Ni2Ge on 6H-SiC(0001) | ML-r2SCAN | energy per unit interface area 1.45 J m⁻²